ML-r²SCAN gives Ta$_2$MnRh (P4/mmm) a degree of spin polarization of the current of 9 %.

ML-r²SCAN gives Zr$_{16}$Pa$_{15}$Fe$_5$Ag$_3$Sn (P1) a degree of spin polarization of the current of -2 %.

ML-r²SCAN predicts that Ru$_2$ZnSi (P2$_1$/m) has a degree of spin polarization of the current of 12 %.

ML-r²SCAN gives LaY$_3$CoNi$_3$Ge$_4$Pd$_6$ (Fmmm) a degree of spin polarization of the current of 17 %.

ML-r2SCAN+rVV10 predicts that Ni$_3$GeS$_5$ (Cmcm) has a degree of spin polarization of the current of 26 %.

ML-r²SCAN predicts that Mn$_6$Pd$_{16}$As$_7$ (Fm$\bar{3}$m) has a degree of spin polarization of the current of 16 %.

ML-r2SCAN+U predicts that Sr$_4$Nb$_3$MoO$_{12}$ (Im$\bar{3}$m) has a degree of spin polarization of the current of -96 %.

ML-r²SCAN gives La$_3$Y$_3$U$_4$Mn$_2$ (P2/m) a degree of spin polarization of the current of -2 %.

ML-r²SCAN predicts that LaMnPt$_6$ (P4/mmm) has a degree of spin polarization of the current of 6 %.

ML-r²SCAN gives SrFeAsO (P4/nmm) a degree of spin polarization of the current of 18 %.

ML-r²SCAN gives Hf$_6$Zn$_{10}$CrPd$_8$Ru$_7$ (Pmmm) a degree of spin polarization of the current of -8 %.

ML-r²SCAN gives Sc$_{12}$Ru$_6$Si (Im$\bar{3}$) a degree of spin polarization of the current of -3 %.

ML-r²SCAN predicts that Y$_2$Sc$_2$Co$_4$GeB$_4$ (C2/m) has a degree of spin polarization of the current of 15 %.

ML-r²SCAN predicts that Sc$_4$NiPd$_3$ (C2/m) has a degree of spin polarization of the current of 8 %.

ML-r²SCAN predicts that Ni$_{15}$GaIn$_4$ (P4/mmm) has a degree of spin polarization of the current of 22 %.

ML-r²SCAN predicts that Nb$_6$CuFe$_5$ (Immm) has a degree of spin polarization of the current of 23 %.

ML-r²SCAN predicts that LaMnRh$_{17}$ (R3m) has a degree of spin polarization of the current of 4 %.

ML-r²SCAN predicts that TiCo3 (Fm-3m) has a degree of spin polarization of the current of 15 %.

ML-r²SCAN predicts that Sr$_3$NbFe$_8$ (R3m) has a degree of spin polarization of the current of 41 %.

ML-r²SCAN predicts that RhNi$_3$B$_2$ (Fmm2) has a degree of spin polarization of the current of 14 %.

ML-r2SCAN+rVV10 gives Cu$_4$SnTe$_2$Se$_2$ (Cm) a degree of spin polarization of the current of 0 %.

ML-r²SCAN gives Ba$_2$SrPNi$_2$ (Ibam) a degree of spin polarization of the current of 2 %.

ML-r²SCAN predicts that Ta12Fe6CN2 (Cmc21) has a degree of spin polarization of the current of 8 %.

ML-r²SCAN gives Pd$_6$FeGe (P6/mmm) a degree of spin polarization of the current of 39 %.

ML-r²SCAN predicts that Ti2Ni5Pt (Pbam) has a degree of spin polarization of the current of 10 %.

ML-r²SCAN predicts that PdCu$_3$Zn$_4$ (P4/mmm) has a degree of spin polarization of the current of 19 %.

ML-r²SCAN predicts that Co$_3$IrZn (Cmmm) has a degree of spin polarization of the current of 52 %.

ML-r²SCAN predicts that Ca$_2$Ni$_7$AlAs$_3$ (I$\bar{4}$m2) has a degree of spin polarization of the current of 15 %.

ML-r²SCAN gives Cu$_4$Ir (I4/m) a degree of spin polarization of the current of 24 %.

ML-r2SCAN+rVV10 predicts that U$_3$TiP$_5$ (P6$_3$/mcm) has a degree of spin polarization of the current of -59 %.

ML-r²SCAN gives La$_5$Ca$_4$Ru (P4/mmm) a degree of spin polarization of the current of -1 %.

ML-r²SCAN predicts that Mn$_2$Nb$_{10}$FeS$_{10}$ (I4/mcm) has a degree of spin polarization of the current of -12 %.